Properties predicted by machine learning for materials that may not exist:

| formula | functional | remark | result |
|---|---|---|---|
| Pbam Bi2Al4O9(010) on P21/m Bi2In4S9(001) | ML-r2SCAN+rVV10 with HSE06 band edges | - | valence band offset ΔEv (positive if lower in Bi2In4S9) -1.21 eV |
| P63/mmc InSe(0001) on P63/mmc MoSe2(0001) | ML-r2SCAN+rVV10 with HSE06 band edges | - | valence band offset ΔEv (positive if lower in MoSe2) -0.32 eV |
| P63/mmc MoSe2(0001) on P-3m1 SrMg2N2(0001) | ML-r2SCAN+rVV10 with HSE06 band edges | - | valence band offset ΔEv (positive if lower in SrMg2N2) -0.53 eV |
| Pm-3m LaAlO3(100) on I-42m Cu2ZnSiTe4(001) | ML-r2SCAN+rVV10 with HSE06 band edges | - | valence band offset ΔEv (positive if lower in Cu2ZnSiTe4) -2.44 eV |
| BaO(100) on CsAu(110) | ML-r2SCAN+rVV10 with HSE06 band edges | - | valence band offset ΔEv (positive if lower in CsAu) -0.99 eV |
| MgTe(11-20) on LaN(100) | ML-r2SCAN+rVV10 with HSE06 band edges | - | valence band offset ΔEv (positive if lower in LaN) -0.35 eV |
| I-43d Sc4C3(110) on Pna21 ZnGeN2(010) | ML-r2SCAN+rVV10 with HSE06 band edges | - | valence band offset ΔEv (positive if lower in ZnGeN2) 2.48 eV |
| CsBr(110) on OsAs2(001) | ML-r2SCAN+rVV10 with HSE06 band edges | - | valence band offset ΔEv (positive if lower in OsAs2) -2.45 eV |
| I4/mcm Ba3SiO5(001) on I41/amd HfSiO4(100) | ML-r2SCAN+rVV10 with HSE06 band edges | - | valence band offset ΔEv (positive if lower in HfSiO4) 2.91 eV |
| C2/c K2PaF7(11-1) on R-3m CdCN2(11-20) | ML-r2SCAN+rVV10 with HSE06 band edges | - | valence band offset ΔEv (positive if lower in CdCN2) -4.30 eV |
| Li2O(111) on InSe(0001) [P-6m2] | ML-r2SCAN+rVV10 with HSE06 band edges | - | valence band offset ΔEv (positive if lower in InSe) 0.18 eV |
| NaI(110) on SnO2(100), lattice match 2 | ML-r2SCAN+rVV10 with HSE06 band edges | - | valence band offset ΔEv (positive if lower in SnO2) 1.88 eV |
| SnS2(0001) on Rb2PbCl6(100) | ML-r2SCAN+rVV10 with HSE06 band edges | - | valence band offset ΔEv (positive if lower in Rb2PbCl6) -0.36 eV |
| RbF(100) on TlInTe2(100) | ML-r2SCAN+rVV10 with HSE06 band edges | - | valence band offset ΔEv (positive if lower in TlInTe2) -2.44 eV |
| R-3m Sr3P2O8(0001) on P21/m Zn3Mo2O9(001) | ML-r2SCAN+rVV10 with HSE06 band edges | - | valence band offset ΔEv (positive if lower in Zn3Mo2O9) 0.02 eV |
| R-3c GaF3(01-12) on F-43m CdTe(110) | ML-r2SCAN+rVV10 with HSE06 band edges | - | valence band offset ΔEv (positive if lower in CdTe) -5.97 eV |
| Fm-3m Tl2PtCl6(110) on Fd-3m La2Zr2O7(110) | ML-r2SCAN+rVV10 with HSE06 band edges | - | valence band offset ΔEv (positive if lower in La2Zr2O7) -0.47 eV |
| P63/mmc Sc2O2S(0001) on P63/mmc WSe2(0001) | ML-r2SCAN+rVV10 with HSE06 band edges | - | valence band offset ΔEv (positive if lower in WSe2) -0.80 eV |
| Ba4As2O(110) on AgAlSe2(101), lattice match 2 | ML-r2SCAN+rVV10 with HSE06 band edges | - | valence band offset ΔEv (positive if lower in AgAlSe2) 1.77 eV |
| tetragonal PbTiO3(100) on KF(100) | ML-r2SCAN+rVV10 with HSE06 band edges | - | valence band offset ΔEv (positive if lower in KF) 3.90 eV |
| NaCl(100) on Bi2O2Te(103) | ML-r2SCAN+rVV10 with HSE06 band edges | - | valence band offset ΔEv (positive if lower in Bi2O2Te) -3.07 eV |
| P3121 Te(10-10) on R-3m KSmS2(10-14) | ML-r2SCAN+rVV10 with HSE06 band edges | 4f levels left out | valence band offset ΔEv (positive if lower in KSmS2) 1.25 eV |
| K2PdCl4(111) on GaAs(111)B | ML-r2SCAN+rVV10 with HSE06 band edges | - | valence band offset ΔEv (positive if lower in GaAs) -2.43 eV |
| RbErO2(10-14) on ScAlN2(010) [wurtzite (10-10)], lattice match 2 | ML-r2SCAN+rVV10 with HSE06 band edges | 4f levels left out | valence band offset ΔEv (positive if lower in ScAlN2) -1.96 eV |